formula; symmetry; method; C13 [GPa]
GdTa6Co5B12; P3; ML-r2SCAN; 143
K₂BeS₂; Ibam; ML-r2SCAN+rVV10 and r2SCAN; 19
Si₃Ge₉PdRh₃; I4/mmm; ML-r2SCAN; 89
Ba₃CaGaPRu₆; P-3m1; ML-r2SCAN; 22
CsYTe3O8; R-3; ML-r2SCAN; 14
La₄Cu₆SnS₁₀; P-1; ML-r2SCAN; 49
TiMnGeC; P-6m2; ML-r2SCAN; 102
La2MnPd3Ge4; P-4m2; ML-r2SCAN; 90